Surrogate-model predictions for real and hypothetical materials (not calculations).

ML-r2SCAN+rVV10 with HSE06 band edges run on 1L-Bi₂Se₃ in contact with Mg(10-10) (remark: this method failed a lab check) finished: electron barrier = -0.87 eV
ML-r2SCAN+rVV10 with HSE06 band edges run on monolayer PtS2 on Ta2Se (remark: this method failed a lab check) finished: electron barrier = 0.45 eV
ML-r2SCAN+rVV10 with HSE06 band edges run on monolayer PdSe2 on IrTe2 (remark: this method failed a lab check) finished: electron barrier = 1.21 eV
ML-r2SCAN+rVV10 with HSE06 band edges run on 1L-HfS₂ in contact with As(01-12) (remark: this method failed a lab check) finished: electron barrier = 0.25 eV
ML-r2SCAN+rVV10 with HSE06 band edges run on 1L-ZrNCl in contact with TaN(110) (remark: this method failed a lab check) finished: electron barrier = -0.21 eV
ML-r2SCAN+rVV10 with HSE06 band edges run on monolayer ZrS3 on Pd(110) (remark: this method failed a lab check) finished: electron barrier = 0.47 eV
ML-r2SCAN+rVV10 with HSE06 band edges run on 1L-PtS₂ in contact with Ni(100) (remark: this method failed a lab check) finished: electron barrier = 1.25 eV
ML-r2SCAN+rVV10 with HSE06 band edges run on monolayer phosphorene on CoSi2(111) (remark: this method failed a lab check) finished: electron barrier = 0.56 eV
ML-r2SCAN+rVV10 with HSE06 band edges run on monolayer ZrSe3 on TiC(100) (remark: this method failed a lab check) finished: electron barrier = 0.44 eV
ML-r2SCAN+rVV10 with HSE06 band edges run on monolayer phosphorene on MoSi2(110) (remark: this method failed a lab check) finished: electron barrier = 0.50 eV
ML-r2SCAN+rVV10 with HSE06 band edges run on 1L-MoSSe (S side down) in contact with NbSe₂ (remark: this method failed a lab check) finished: electron barrier = 1.18 eV
ML-r2SCAN+rVV10 with HSE06 band edges run on 1L-WSe₂ in contact with NiAl(110) (remark: this method failed a lab check) finished: electron barrier = 0.75 eV
ML-r2SCAN+rVV10 with HSE06 band edges run on 1L-WSe₂ in contact with TiC(100) (remark: this method failed a lab check) finished: electron barrier = 0.99 eV
ML-r2SCAN+rVV10 with HSE06 band edges run on 1L-GaTe in contact with Zr(10-10) (remark: this method failed a lab check) finished: electron barrier = 1.24 eV
ML-r2SCAN+rVV10 with HSE06 band edges run on 1L-SnSe in contact with PtTe₂ (remark: this method failed a lab check) finished: electron barrier = 0.93 eV
ML-r2SCAN+rVV10 with HSE06 band edges run on 1L-Bi₂Se₃ in contact with Sb(0001) (remark: this method failed a lab check) finished: electron barrier = -0.72 eV
ML-r2SCAN+rVV10 with HSE06 band edges run on 1L-MoS₂ in contact with Co(0001) (remark: this method failed a lab check) finished: electron barrier = 0.68 eV
ML-r2SCAN+rVV10 with HSE06 band edges run on 1L-ZrS₂ in contact with Ir(111) (remark: this method failed a lab check) finished: electron barrier = 0.67 eV
ML-r2SCAN+rVV10 with HSE06 band edges run on 1L-ZrSe₂ in contact with TaSe₂ (remark: this method failed a lab check) finished: electron barrier = 0.64 eV
ML-r2SCAN+rVV10 with HSE06 band edges run on 1L-SnS in contact with Ru(10-11) (remark: this method failed a lab check) finished: electron barrier = 0.66 eV
ML-r2SCAN+rVV10 with HSE06 band edges run on 1L-MoSSe (S side down) in contact with Pb(111) (remark: this method failed a lab check) finished: electron barrier = 0.24 eV
ML-r2SCAN+rVV10 with HSE06 band edges run on monolayer ZrS2 on Tl(0001) (remark: this method failed a lab check) finished: electron barrier = 0.28 eV
ML-r2SCAN+rVV10 with HSE06 band edges run on monolayer PtTe2 on Pt3Sn(111) (remark: this method failed a lab check) finished: electron barrier = 0.86 eV
ML-r2SCAN+rVV10 with HSE06 band edges run on 1L-WSe₂ in contact with Ag(110) (remark: this method failed a lab check) finished: electron barrier = 0.49 eV